Neural-network predictions for materials that may not exist.

With ML-DFT (r2SCAN), we obtain for the (10-110) surface of Sc3HfPd4 [R-3m] a nitrogen adsorption energy calculated with the r²SCAN functional of -2.23 eV. Calculations on the SrTiO3–La0.5Bi0.5GaO3 heterointerface (substrate: LaInO3(001)) with an ML model of a dielectric-dependent hybrid+SOC (remark: this method failed a lab check) yield an electron barrier from SrTiO3 into La0.5Bi0.5GaO3 of 0.80 eV.